At the ML-r²SCAN level, Ga4CON2 (space group I-42m) shows a static dielectric constant of 11.2.

At the ML-r2SCAN, quasi-harmonic to first order level, KNaMgCl$_{4}$ (space group Pnma) shows a mean linear thermal expansion coefficient at 300 K from r2SCAN of 33.7 ppm/°C.

At the ML-r²SCAN level, V$_{10}$N$_{9}$ (space group C2/m) shows an estimated E$_{g}$ of 0.00 eV.

According to ML-HSE, InMo$_{4}$Se$_{8}$ (space group F-43m) has an electronic dielectric constant of 10.7.

According to ML-r²SCAN, an amorphous SiO$_{2}$/HfO$_{2}$ stack with an oxide layer whose cations are 50% boron and 50% holmium (remark: a learned potential made the glass; this method failed a lab check; the HfO2 is largely crystalline) has a threshold-voltage change (ΔV$_{TH}$) of -0.237 V.

According to ML-r2SCAN+rVV10, SrNiAs$_{2}$ (space group Cmcm) has a shear modulus of elasticity of 37.4 GPa.

According to ML-r²SCAN, a (110)-oriented La$_{2}$Ag$_{3}$Zn$_{4}$In surface (space group P-4m2) has a γ$_{surf}$ of 1.03 J m-2.

At the ML-r2SCAN+rVV10 with HSE06 band edges level, the Pb(111)/ML PdSe$_{2}$ contact (remark: this method failed a lab check) shows a Schottky barrier height for electrons of 0.66 eV.

At the ML-HSE level, amorphous Sb46Se54 (remark: a learned potential made the glass) shows an estimated electronic gap not counting tail states of 1.66 eV.

According to ML-r²SCAN, ReB$_{2}$ (space group P-31m) has a formation energy of -0.29 eV per atom.

According to ML-r²SCAN, a V$_{Pd}^{×}$ center in PdGa$_{5}$ (space group P2$_{1}$/m) (Pd-rich) has a formation energy of 1.85 eV.

According to ML-r2SCAN with hybrid band edges, a film of a-Zr$_{0.9}$La$_{0.1}$O$_{1.42}$N$_{0.35}$ on Ga$_{2}$AsP (remark: a learned potential made the glass; this method failed a lab check) has an electron injection barrier of 0.77 eV.